Surrogate-model predictions for real and hypothetical materials:

- Rb6Ca2Y2Bi3I3O23 (space group P21/c): ML-DFT-r2SCAN mean atomic volume 15.6 Å3/atom
- triclinic KNa2Eu3P3Se12 (space group P-1, No. 2): ML-r2SCAN+rVV10 specific heat cv at 298 K 0.312 J/(g K)